Rough figures, taken from calculations and perturbed at random.

Using approximate PBE0, we find that the trap level Et − Ev (2+/+) for N on O's site next to P on Si's site in ZrSiO4 (I41/amd) is about 1.17 eV.
With the approximate DFT (r2SCAN) functional, the energy change on moving the impurity from the interior of GaAs to the interior of In0.25Ga0.75As for Si in place of Ga or In at the interface of In0.25Ga0.75As on GaAs(001) (1.56×10¹⁴ per cm²) works out to -0.15 eV.
Approximate DFT (r2SCAN) energy required to form a vacancy for molybdenum-vacancy-assisted migration of molybdenum-site zinc in bcc Mo: about 2.9 eV.
The valence-band offset (bottom layer minus the top layer) for MoO3 on MoSe2 (remark: unreliable, as it has next to no gap; this method failed a lab check: barrier for holes), according to approximate r2SCAN+rVV10 with HSE06 band edges, is about 2.88 eV.
